Rough figures, taken from calculations and perturbed at random

tetragonal stannous oxide, F–vacancy pair moving on the O sublattice, singly positive | approximate r2SCAN meta-GGA | migration barrier (within the (0 0 1) plane): 1.79 eV
zinc blende boron nitride, interstitial C diffusion, doubly positive | approximate r2SCAN meta-GGA | migration barrier (in all three dimensions): 1.75 eV
WSe2 (P63/mmc), Sb migration by the interstitial mechanism, bulk 2H, charge 0, unpaired electrons: 1 | approximate HSE06 hybrid DFT (remark: r2SCAN's barrier changed by -0.13 eV from the smaller supercell to the larger, so it may not be converged in the cell's size) | migration barrier (within the (0 0 1) plane): 0.22 eV
polar orthorhombic hafnium dioxide, interstitial Ta diffusion, doubly positive, unpaired electrons: 1 | approximate r2SCAN meta-GGA (remark: r2SCAN's barrier changed by +0.33 eV from the smaller supercell to the larger, so it may not be converged in the cell's size) | migration barrier (along [0 0 1]): 2.21 eV
rutile stannic oxide, interstitial Br diffusion, singly positive | approximate r2SCAN meta-GGA | migration barrier (along [0 0 1]): 0.54 eV
hcp ruthenium metal, Ta–vacancy pair moving on the Ru sublattice | approximate r2SCAN meta-GGA | migration barrier (in all three dimensions): 1.9 eV
HfZrO4 (Pc), Cu migration by the interstitial mechanism, ordered ferroelectric, charge +2, unpaired electrons: 1 | approximate HSE06 hybrid DFT | migration barrier (along [1 0 0]): 2.06 eV
C (Fd-3m), Hf migration by the interstitial mechanism, diamond-cubic, charge +1, unpaired electrons: 1 | approximate r2SCAN meta-GGA (remark: In r2SCAN a form with the displaced host atom further from the guest, or the host further rearranged, lies up to 1.2 eV below the lowest compact form) | migration barrier (in all three dimensions): 3 eV
wurtzite aluminum nitride, interstitial Zn diffusion, doubly positive | approximate r2SCAN meta-GGA | migration barrier (within the (0 0 1) plane): 1.18 eV
wurtzite zinc(II) oxide, interstitial Pt diffusion, net charge 0 | approximate r2SCAN meta-GGA | migration barrier (within the (0 0 1) plane): 1.35 eV
ordered zinc blende In0.5Ga0.5As, interstitial K diffusion, singly positive | approximate r2SCAN meta-GGA | migration barrier (in all three dimensions): 1.24 eV
fluorite-type cobalt disilicide, Ga–vacancy pair moving on the Co sublattice | approximate r2SCAN meta-GGA | migration barrier (in all three dimensions): 3.74 eV
BeO (P63mc), La migration by the interstitial mechanism, wurtzite, charge +3 | approximate r2SCAN meta-GGA | migration barrier (in all three dimensions): 3.02 eV
ZrSiO4 (I41/amd), H migration by the interstitial mechanism, zircon-type, charge +1 | approximate HSE06 hybrid DFT | migration barrier (along [0 0 1]): 0.47 eV
corundum aluminium oxide, interstitial Be diffusion, doubly positive | approximate r2SCAN meta-GGA | migration barrier (in all three dimensions): 1.95 eV
GeO2 (P3121), He migration by the interstitial mechanism, α-quartz, charge 0 | approximate r2SCAN meta-GGA | migration barrier (along [0 0 1]): 0.39 eV
bulk 2H-tungsten disulphide, interstitial In diffusion, singly positive | approximate r2SCAN meta-GGA (remark: r2SCAN's barrier changed by -0.28 eV from the smaller supercell to the larger, so it may not be converged in the cell's size) | migration barrier (within the (0 0 1) plane): 1.93 eV
bixbyite yttrium(III) oxide, B–vacancy pair moving on the Y sublattice, triply negative | approximate r2SCAN meta-GGA | migration barrier (in all three dimensions): 2.24 eV
zinc blende gallium(III) phosphide, Si–vacancy pair moving on the Ga sublattice, doubly negative | approximate r2SCAN meta-GGA | migration barrier (in all three dimensions): 2.13 eV
ZnTe (F-43m), Ta migration by the interstitial mechanism, zinc-blende, charge +1, unpaired electrons: 2 | approximate HSE06 hybrid DFT (remark: The search reached its limit of time before it had tried every likely hop, so a lower path is likelier than usual) | migration barrier (in all three dimensions): 1.37 eV
rutile titania, In–vacancy pair moving on the Ti sublattice, net charge -5 | approximate HSE06 hybrid DFT (remark: The guest and the vacancy have formal charges of one sign, so they may repel, and be kept together only by the definition) | migration barrier (in all three dimensions): 2.42 eV
ordered crystalline IGZO, interstitial As diffusion, triply positive | approximate r2SCAN meta-GGA | migration barrier (along [0 1 0]): 1.82 eV
SiC (F-43m), Mo migration by the interstitial mechanism, 3C, charge +1, unpaired electrons: 1 | approximate r2SCAN meta-GGA | migration barrier (in all three dimensions): 1.4 eV
zinc blende gallium antimonide, interstitial N diffusion, singly negative | approximate r2SCAN meta-GGA (remark: r2SCAN's barrier changed by -0.35 eV from the smaller supercell to the larger, so it may not be converged in the cell's size; The final single points moved r2SCAN's barrier by +0.31 eV, so it depends on the k-points, or on which electronic state a run finds) | migration barrier (in all three dimensions): 1.16 eV